Formula	Space group	Case	Method	Remark	Donor level (+/0) above Ev [eV]
LaBTe3O12	C2/c	point defect N_O	ML-r2SCAN with HSE06 band edges	further charges may be stable	1.35